Approximate values from a learned model for known or invented materials

Calculations on Ti20Ir21Pd4Au3 (Cc) with ML-r2SCAN meta-GGA yield a bare plasma frequency ω_pl of 2.0 eV.
Calculations on Ag3 Rb1 S5 Tb2 (P2_1/m) with ML-r2SCAN+rVV10 yield an effective mass of electrons of 0.4 m_e.